formula & functional & remark & result \\
\hline
AlAs/GaAs0.4375P0.4375Sb0.125 on GaAs(110) & ML-HSE06 with spin–orbit coupling & this method failed a lab check & barrier height for holes going from AlAs to GaAs0.4375P0.4375Sb0.125 -0.60 eV \\
GaAs/Al0.5Ga0.5As0.75Sb0.25 on AlAs0.5625P0.4375(001) & ML-HSE06 with spin–orbit coupling & this method failed a lab check & barrier height for holes going from GaAs to Al0.5Ga0.5As0.75Sb0.25 -0.17 eV \\
CdMgS (Cd content 6.25%)/InAlP (In content 25%) heterostructure on InP(110) & ML-HSE06 with spin–orbit coupling & this method failed a lab check & barrier height for holes going from Cd0.0625Mg0.9375S to In0.25Al0.75P -1.70 eV \\
GaSb/InAlSb (In content 6.25%) heterostructure on InAs(001) & ML-HSE06 with spin–orbit coupling & this method failed a lab check & barrier height for holes going from GaSb to In0.0625Al0.9375Sb 0.39 eV \\
GaAs/In0.8125Al0.1875As0.25P0.75 on GaAs(001) & ML-HSE06 with spin–orbit coupling & this method failed a lab check & barrier height for holes going from GaAs to In0.8125Al0.1875As0.25P0.75 0.26 eV \\
InAs0.3125Sb0.6875/In0.375Al0.5625Ga0.0625As0.9375P0.0625 on AlP0.375Sb0.625(110) & ML-HSE06 with spin–orbit coupling & this method failed a lab check & barrier height for holes going from InAs0.3125Sb0.6875 to In0.375Al0.5625Ga0.0625As0.9375P0.0625 1.21 eV \\
ZnCdSe (Zn content 6.25%)/InAlAs (In content 25%) heterostructure on GaAs(001) & ML-HSE06 with spin–orbit coupling & this method failed a lab check & barrier height for holes going from Zn0.0625Cd0.9375Se to In0.25Al0.75As -0.39 eV \\
ZnHgSe (Zn content 81.25%)/MgSe heterostructure on GaSb(110) & ML-HSE06 with spin–orbit coupling & this method failed a lab check & barrier height for holes going from Zn0.8125Hg0.1875Se to MgSe 1.05 eV \\
In0.5Ga0.5P0.9375Sb0.0625/GaAs0.8125P0.1875 on In0.6875Al0.3125P(001) & ML-HSE06 with spin–orbit coupling & this method failed a lab check & barrier height for holes going from In0.5Ga0.5P0.9375Sb0.0625 to GaAs0.8125P0.1875 -0.29 eV \\
Al0.875Ga0.125P/AlAs0.5P0.5 on GaAs(001) & ML-HSE06 with spin–orbit coupling & this method failed a lab check & barrier height for holes going from Al0.875Ga0.125P to AlAs0.5P0.5 -0.10 eV \\
SiGe (Ge content 18.75%)/Si heterostructure on GaAs(110) & ML-HSE06 with spin–orbit coupling & this method failed a lab check & barrier height for holes going from Si0.8125Ge0.1875 to Si 0.11 eV \\
InAlN (In content 12.5%)/AlGaN (Al content 6.25%) heterostructure on CdO(0001) & ML-HSE06 with spin–orbit coupling & this method failed a lab check & barrier height for holes going from In0.125Al0.875N to Al0.0625Ga0.9375N -0.34 eV \\